## glassy W$_{0.62}$B$_{0.38}$O$_{2.43}$
ML-r²SCAN+rVV10 results
remark: a learned potential made the glass
mass density (ρ): 4.55 g/cc

## glassy Hf$_{0.8}$Zn$_{0.2}$O$_{1.8}$
ML-r²SCAN+rVV10 results
remark: a learned potential made the glass
mass density (ρ): 9.01 g/cc

## glassy La$_{0.51}$Nb$_{0.43}$Si$_{0.06}$O$_{1.96}$
ML-r²SCAN+rVV10 results
remark: a learned potential made the glass
mass density (ρ): 5.46 g/cc

## amorphous Si95Al5 oxynitride with 19% N
ML-r²SCAN+rVV10 results
remark: a learned potential made the glass
mass density (ρ): 2.43 g/cc

## amorphous Ag22Te55Se23
ML-r²SCAN+rVV10 results
remark: a learned potential made the glass
mass density (ρ): 6.39 g/cc

## amorphous Si84Ni16 oxynitride with 5% N
ML-r²SCAN+rVV10 results
remark: a learned potential made the glass
mass density (ρ): 2.51 g/cc

## glassy Y$_{0.28}$As$_{0.3}$Te$_{0.42}$
ML-r²SCAN+rVV10 results
remark: a learned potential made the glass
mass density (ρ): 5.37 g/cc

## amorphous La42Si34Hf19Te5 oxide
ML-r²SCAN+rVV10 results
remark: a learned potential made the glass
mass density (ρ): 5.66 g/cc

## glassy SiBO$_x$N$_y$ (Si:B = 97:3, O:N = 30:70)
ML-r²SCAN+rVV10 results
remark: a learned potential made the glass
mass density (ρ): 2.87 g/cc

## amorphous Nb41Hf37Zr14Al8 oxide
ML-r²SCAN+rVV10 results
remark: a learned potential made the glass
mass density (ρ): 6.24 g/cc

## glassy Hf$_{0.08}$Si$_{0.28}$As$_{0.15}$Se$_{0.49}$
ML-r²SCAN+rVV10 results
remark: a learned potential made the glass
mass density (ρ): 4.11 g/cc

## amorphous Nb47Sn29Si14S10 oxide
ML-r²SCAN+rVV10 results
remark: a learned potential made the glass
mass density (ρ): 4.36 g/cc

## glassy Al$_{0.72}$Hf$_{0.17}$Sr$_{0.11}$O$_{1.53}$
ML-r²SCAN+rVV10 results
remark: a learned potential made the glass
mass density (ρ): 4.58 g/cc

## amorphous Hf38Si30Nb18Y14 oxide
ML-r²SCAN+rVV10 results
remark: a learned potential made the glass
mass density (ρ): 5.74 g/cc

## glassy Zr$_{0.7}$Mg$_{0.3}$O$_{1.7}$
ML-r²SCAN+rVV10 results
remark: a learned potential made the glass
mass density (ρ): 4.96 g/cc

## glassy Ge$_{0.34}$P$_{0.3}$Te$_{0.36}$
ML-r²SCAN+rVV10 results
remark: a learned potential made the glass
mass density (ρ): 4.79 g/cc